Compound & Symmetry & System & Method & ΔH$_{sol}$ (elemental solute reference) [eV] \\
\hline
Pd & Fm-3m & dilute Rh solute & ML-r2SCAN & 0.22 \\